{"formula": "amorphous PTeSe (atomic ratio P:Te:Se = 60:18:22)", "xc": "ML-r2SCAN+rVV10", "remark": "a learned potential made the glass", "ΔE_form [eV per atom]": 0.1}
{"formula": "amorphous Te53La47 oxide", "xc": "ML-r2SCAN+rVV10", "remark": "a learned potential made the glass", "ΔE_form [eV per atom]": -2.3}
{"formula": "amorphous Y21Hf10.3Zr5.5O63.2", "xc": "ML-r2SCAN+rVV10", "remark": "a learned potential made the glass", "ΔE_form [eV per atom]": -3.8}
{"formula": "amorphous Zn15.3Si14.5Ga10.4O59.8", "xc": "ML-r2SCAN+rVV10", "remark": "a learned potential made the glass", "ΔE_form [eV per atom]": -2.3}
{"formula": "YCoLu glass (atomic ratio Y:Co:Lu = 48:29:23)", "xc": "ML-r2SCAN", "remark": "a learned potential made the glass", "ΔE_form [eV per atom]": 0.0}
{"formula": "amorphous Si85Zr15 oxynitride with 81% N", "xc": "ML-r2SCAN+rVV10", "remark": "a learned potential made the glass", "ΔE_form [eV per atom]": -1.5}
{"formula": "amorphous Hf10.7Mg9.9Si8.2Nb6.7O64.5", "xc": "ML-r2SCAN+rVV10", "remark": "a learned potential made the glass", "ΔE_form [eV per atom]": -3.2}
{"formula": "amorphous Te22.7Mg8.6Al5.9O62.8", "xc": "ML-r2SCAN+rVV10", "remark": "a learned potential made the glass", "ΔE_form [eV per atom]": -1.7}
{"formula": "amorphous Ti64La21Zr15 oxide", "xc": "ML-r2SCAN+rVV10", "remark": "a learned potential made the glass", "ΔE_form [eV per atom]": -3.5}
{"formula": "FeCoSc glass (atomic ratio Fe:Co:Sc = 83:9:8)", "xc": "ML-r2SCAN", "remark": "a learned potential made the glass", "ΔE_form [eV per atom]": 0.1}
{"formula": "amorphous Si79Co21 oxynitride with 40% N", "xc": "ML-r2SCAN+rVV10", "remark": "a learned potential made the glass", "ΔE_form [eV per atom]": -2.0}
{"formula": "amorphous Al–Hf–Sc–Ge–O–N (17.9 at.% Al, 11.1 at.% Hf, 9.8 at.% Sc, 3.8 at.% Ge, 28.6 at.% O and 28.6 at.% N)", "xc": "ML-r2SCAN+rVV10", "remark": "a learned potential made the glass", "ΔE_form [eV per atom]": -2.4}
{"formula": "amorphous Zr–Al–O–N (25.9 at.% Zr, 15.2 at.% Al, 27.1 at.% O and 31.8 at.% N)", "xc": "ML-r2SCAN+rVV10", "remark": "a learned potential made the glass", "ΔE_form [eV per atom]": -2.4}
{"formula": "amorphous WTaBN (atomic ratio W:Ta:B:N = 45:10:42:3)", "xc": "ML-r2SCAN", "remark": "a learned potential made the glass", "ΔE_form [eV per atom]": -0.1}
{"formula": "amorphous Co43Al22Zr20Nb15 oxide", "xc": "ML-r2SCAN+rVV10", "remark": "a learned potential made the glass", "ΔE_form [eV per atom]": -2.8}
{"formula": "amorphous Pb20Sb7Si73", "xc": "ML-r2SCAN+rVV10", "remark": "a learned potential made the glass", "ΔE_form [eV per atom]": 0.2}
{"formula": "amorphous Si–Al–O–N (30.8 at.% Si, 5.4 at.% Al, 51.6 at.% O and 12.1 at.% N)", "xc": "ML-r2SCAN+rVV10", "remark": "a learned potential made the glass", "ΔE_form [eV per atom]": -2.6}
{"formula": "amorphous GeTeS (atomic ratio Ge:Te:S = 45:17:38)", "xc": "ML-r2SCAN+rVV10", "remark": "a learned potential made the glass", "ΔE_form [eV per atom]": -0.1}
{"formula": "amorphous Hf25.1Ta7.1O67.8", "xc": "ML-r2SCAN+rVV10", "remark": "a learned potential made the glass", "ΔE_form [eV per atom]": -3.6}
{"formula": "amorphous B:H (86 at.% B and 14 at.% H, density 1.964 g/cm³)", "xc": "ML-r2SCAN+rVV10", "remark": "a learned potential made the glass", "ΔE_form [eV per atom]": 0.2}
{"formula": "amorphous Si–Al–O–N (21.9 at.% Si, 14.6 at.% Al, 59 at.% O and 4.4 at.% N)", "xc": "ML-r2SCAN+rVV10", "remark": "a learned potential made the glass", "ΔE_form [eV per atom]": -2.9}
{"formula": "amorphous Zr77Ni16Al7", "xc": "ML-r2SCAN", "remark": "a learned potential made the glass", "ΔE_form [eV per atom]": -0.1}
{"formula": "amorphous Ge52Zr48 oxide", "xc": "ML-r2SCAN+rVV10", "remark": "a learned potential made the glass", "ΔE_form [eV per atom]": -2.6}
{"formula": "amorphous Mo81Hf19 oxide", "xc": "ML-r2SCAN+rVV10", "remark": "a learned potential made the glass", "ΔE_form [eV per atom]": -2.5}